Every entry in this file is a machine-learned estimate of what the listed functional would return, not a calculated or measured result. Some random noise has been added.

Estimated r²SCAN | carbon on the Si sublattice at the SiGe(100) face beneath a layer of a-Dy0.9Si0.1O1.55 (remark: an idealized interface; a learned potential made the glass) | dopant segregation energy | -1.06 eV
Modelling CuAl on SiGe(110) with a single vanadium interstitial at the interface (remark: an idealized interface) with estimated r²SCAN, one finds that the interface segregation energy is about -2.5 eV.
The estimated r²SCAN bulk-to-interface transfer energy (dopant energy at the best interface site minus that in the semiconductor) for a single vanadium interstitial at the buried interface of dinickel silicide-covered germanium(100) (remark: an idealized interface) is about -2.7 eV.
Going by estimated r²SCAN, the segregation energy for an interstitial platinum atom at the plane of contact between barium monosilicide and silicon(100) (remark: an idealized interface) should be about -2.9 eV.
For the zirconium monohydride/silicon(110) interface with nitrogen occupying one Si site (remark: an idealized interface), the interface segregation energy (lowest-energy interface site minus semiconductor bulk site) at the estimated r²SCAN level of theory is -3.3 eV.
We consider the Ag_i defect sitting between the Hf3Ge2 film and the silicon(100) surface (remark: an idealized interface), for which the estimated r²SCAN solute segregation energy (energy with the dopant at its preferred interface site less that with it in the semiconductor) is -1.5 eV.
Modelling an extra cobalt atom between lattice sites sitting between the strontium monogermanide film and the silicon(110) surface (remark: an idealized interface) with estimated r²SCAN, one finds that the dopant segregation energy (positive if the dopant prefers the semiconductor interior to every interface site) is -2.1 eV.
Applied to one iron atom in an interstitial position where palladium hydride meets germanium(110) (remark: an idealized interface), estimated r²SCAN gives the bulk-to-interface segregation energy as -1.8 eV.
Result for substitutional boron at the buried interface of zirconium disilicide-covered germanium(100) (remark: an idealized interface), estimated r²SCAN level, segregation energy (energy change on moving the dopant from inside the semiconductor to its most stable interface site): -0.8 eV.
